Ta4Nb2W3 [P-3m1] by ML-r2SCAN => plasma frequency 6.86 eV
Ag1 Ho1 Sn1 [P6_3mc, hexagonal] by ML-r2SCAN => plasma frequency 1.98 eV
Fe1 Ga1 Mn1 Rh1 [F-43m, cubic] by ML-r2SCAN => plasma frequency 2.95 eV
Sr8Rh2N [C2/m] by ML-r²SCAN+rVV10 => plasma frequency 2.05 eV
Ca2AuGe6 [Amm2] by ML-r2SCAN => plasma frequency 4.80 eV
C3 Ga2 Ti4 [R-3m, rhombohedral] by ML-r2SCAN => plasma frequency 3.59 eV
Fe1 Sb4 Ta56 W7 [Immm, orthorhombic] by ML-r2SCAN => plasma frequency 3.28 eV
Au1 Ca1 Co3 [I4mm, tetragonal] by ML-r2SCAN => plasma frequency 4.35 eV
Mg3 Zn4 Zr1 [P4mm, tetragonal] by ML-r2SCAN => plasma frequency 4.80 eV
V3CoNi2 [P4/mmm] by ML-r2SCAN => plasma frequency 4.67 eV
Al1 Mo2 Rh9 [Cmmm, orthorhombic] by ML-r2SCAN => plasma frequency 4.30 eV
BaMnAg2As3 [P-6m2] by ML-r2SCAN => plasma frequency 3.01 eV
Al1 Cu1 Li1 Sc1 [F-43m, cubic] by ML-r2SCAN => plasma frequency 3.54 eV
Al2 Ca8 Ga1 [Immm, orthorhombic] by ML-r2SCAN => plasma frequency 1.86 eV
Bi1 Ge2 Y5 [I4/mcm, tetragonal] by ML-r2SCAN => plasma frequency 1.85 eV
Ge3 Hf1 La6 Ta1 Zn2 [P-3m1, trigonal] by ML-r2SCAN => plasma frequency 2.22 eV